Estimates for ideal, clean interfaces

estimated r2SCAN+rVV10 run on ZnF2(100) [P42/mnm] on a BaTe(100) [Fm-3m] substrate finished: work of separation = 0.58 J/m2
estimated r2SCAN+rVV10 run on TbAs(100) [Fm-3m] on a NaErS2(0001) [R-3m] substrate (remark: this method failed a lab check: work of separation) finished: work of separation = 0.72 J/m2
estimated r2SCAN+rVV10 run on YP(100) [Fm-3m] on a HgPo(100) [Fm-3m] substrate finished: work of separation = 0.89 J/m2
estimated r2SCAN+rVV10 run on Sn(100) [I41/amd] on an As2SO6(001) [P21212] substrate (remark: this method failed a lab check: work of separation) finished: work of separation = 0.28 J/m2
estimated r2SCAN+rVV10 run on TiRe(100) [Pm-3m] on a Rh(111) [Fm-3m] substrate finished: work of separation = 5.48 J/m2
estimated r2SCAN+rVV10 run on SrO(100) [Fm-3m] on a Cu2CdSnS4(001) [I-42m] substrate finished: work of separation = 0.69 J/m2
estimated r2SCAN+rVV10 run on Fm-3m TaN(100) on I4/m Ba2CaWO6(110) (remark: this method failed a lab check: work of separation) finished: work of separation = 2 J/m2
estimated r2SCAN+rVV10 run on Ta2C(01-11) [P-3m1] on a ZrMo2(110) [Fd-3m] substrate finished: work of separation = 4.21 J/m2
estimated r2SCAN+rVV10 run on Ni3S2(01-12) [R32] on an AcH2(111) [Fm-3m] substrate finished: work of separation = 2.06 J/m2
estimated r2SCAN+rVV10 run on Ce(001) coating on Si-terminated W5Si3-structured Mo5Si3(110) (remark: this method has passed no lab check, and failed one on pairs that react) finished: work of separation = 2.97 J/m2
estimated r2SCAN+rVV10 run on ZrB2(0001) [P6/mmm] on a PtF4(100) [Fdd2] substrate (remark: this method failed a lab check: work of separation) finished: work of separation = 7.06 J/m2
estimated r2SCAN+rVV10 run on YIr2(100) [Fd-3m] on a ZnGeP2(100) [I-42d] substrate (remark: this method failed a lab check: work of separation) finished: work of separation = 3.61 J/m2
estimated r2SCAN+rVV10 run on Pd3Te2(010) [Cmcm] on a WN(10-10) [P-6m2] substrate finished: work of separation = 1.19 J/m2
estimated r2SCAN+rVV10 run on TiH2(112) [I4/mmm] on a TiN(100) [Fm-3m] substrate finished: work of separation = 2.68 J/m2
estimated r2SCAN+rVV10 run on KAs(001) [P212121] on an InBr(010) [Cmcm] substrate finished: work of separation = 0.39 J/m2
estimated r2SCAN+rVV10 run on FePt(101) [P4/mmm] on a W(111) [Pm-3n] substrate finished: work of separation = 4.75 J/m2
estimated r2SCAN+rVV10 run on Nb4O5(201) [P42/nmc] on a RbTmO2(0001) [R-3m] substrate (remark: this method failed a lab check: work of separation) finished: work of separation = 0.35 J/m2
estimated r2SCAN+rVV10 run on Pnma SrNbO3(010) on P4/mmm Ba2Nb5O9(001) finished: work of separation = 2.82 J/m2
estimated r2SCAN+rVV10 run on Nb3Ge(110) [Pm-3n] on a ZrB2(10-11) [P6/mmm] substrate finished: work of separation = 4.09 J/m2
estimated r2SCAN+rVV10 run on Ni3Se2(01-12) [R32] on a V3B2(110) [P4/mbm] substrate finished: work of separation = 3.94 J/m2
estimated r2SCAN+rVV10 run on Hf(0001) on CdF2(110) (fluorite structure) (remark: this method failed a lab check: a work of adhesion's change between two substrates) finished: work of separation = 3.13 J/m2
estimated r2SCAN+rVV10 run on CoPt(101) [P4/mmm] on a MgGeN2(100) [Pna21] substrate (remark: this method failed a lab check: work of separation) finished: work of separation = 1.92 J/m2
estimated r2SCAN+rVV10 run on Sr3Ti2O7(001) [I4/mmm] on a CsF(100) [Fm-3m] substrate finished: work of separation = 0.31 J/m2
estimated r2SCAN+rVV10 run on Pd(111) coating on Ta-terminated aluminium diboride-structured TaB2(0001) (remark: this method has passed no lab check, and failed one on pairs that react) finished: work of separation = 5.53 J/m2